formula  space group  system  theory  remark  result
ZrSiLaOx glass (Zr:Si:La = 41:40:19)  -  -  ML-r²SCAN+rVV10  a learned potential made the glass  density 4.47 g/cm³
Nb  P6/mmm  dilute Ga solute  ML-r2SCAN  -  heat of solution from its element -0.90 eV
amorphous Ru0.9Mg0.1O1.9 on 4H-SiC  -  -  ML-r²SCAN with hybrid band edges  a learned potential made the glass; this method failed a lab check  electron barrier -0.31 eV
Ag1 Al3 Mg1 S2 Te4  P21/m, #11  -  ML-r2SCAN  without LO-TO splitting  highest zone-center phonon frequency 465 cm-1
barium metatantalate  Fm-3m, #225  -  ML-r2SCAN  -  mean electron effective mass 0.43 m_e
C13H8BrN3O  P-1, #2  -  ML-r²SCAN+rVV10  -  shear modulus 5.5 GPa
Cl3 O1 Sb1  Cmcm, #63  Cl vacancy (V_Cl)  ML-HSE06  further charges may be stable  transition level above valence band (+1/0) 2.03 eV
As1 Ge2 Mg2 P3  C2, #5  (0 0 1)-oriented surface, from the bulk band edges  ML-r2SCAN  -  ionization energy 4.72 eV
HfMgAlGaSb2P2  P-1  -  ML-r²SCANh  without LO-TO splitting  highest zone-center phonon frequency 416 cm-1
amorphous Fe77B12Sn11  -  -  ML-r2SCAN  a learned potential made the glass  formation energy 0.12 eV/atom
monolayer SnSe2 in contact with TiSe2  -  -  ML-r²SCAN+rVV10  -  unrelaxed work of separation 0.24 J/m²
Si-Al-O-N glass (cation ratio Si:Al = 58:42, N/(N+O) = 0.38)  -  -  ML-r²SCAN+rVV10  a learned potential made the glass  Young's modulus 160 GPa
C1 Ga3 Ge1 N3  Pmn21, #31  neutral Ge vacancy (V_Ge), Ge-rich  ML-r2SCAN  -  formation energy 6.31 eV
a-HfSiO4 covered by crystalline IrMo, interfacial oxygen 2 nm⁻²  -  -  ML-r2SCAN  a learned potential made the glass  unrelaxed work of separation 1.64 J/m²
Al2 As3 K3  P21/m, #11  Au dopant on an As site (Au_As)  ML-HSE06  further charges may be stable  transition level above valence band (0/-1) 1.37 eV
Ba1 O6 Os1 Zn1  P312, #149  at 300 K  ML-r²SCAN+U  -  isotopically pure lattice thermal conductivity 2.13 W/(m K)
Al1 F6 Ni1 Rb1  Pnma, #62  -  ML-r2SCAN  -  hole mass 28.2 m_e
AgAlS2(101) [I-42d] on Ca3SiO(001) [Pnma]  -  -  ML-r²SCAN+rVV10  this method failed a lab check  work of separation 1.54 J/m²
As2 Se1 Te2  R-3m, #166  O dopant on an As site (O_As)  an ML model of the study of a defect (r²SCAN+rVV10, against HSE06's band edges)  further charges may be stable  defect's formation energy in mid-gap, under the growth that favours it 1.16 eV
Sb2 Sn2 Zn1  P222, #16  -  ML-r²SCAN+rVV10  -  plasma frequency 0.62 eV
Ba2 Ge1  Pnma, #62  Y dopant on a Ba site (Y_Ba), in the growth that favours it most  ML-r²SCAN with HSE06 band edges  further charges may be stable  formation energy with Fermi level in mid gap -0.04 eV
lead titanium oxide glass (Ti/(Pb+Ti) = 0.03)  -  -  ML-r2SCAN  a learned potential made the glass  static dielectric constant 19.4
Mg5 Rh3  I4/mmm, #139  -  ML-r2SCAN  -  phonon-limited resistivity at 300 K 7.7 μΩ cm
F6 Fe1 K2 Rb1  R-3m, #166  -  ML-HSE06  -  electronic permittivity 2.05